Estimated by a model fitted to DFT

When Re on Hf's site next to Ti on Hf's site in monoclinic HfO2 is calculated with ML-estimated HSE06, the binding energy (positive if they attract) (Re_Hf(-2) + Ti_Hf(-1) → Re_Hf–Ti_Hf(-3)) is -0.25 eV.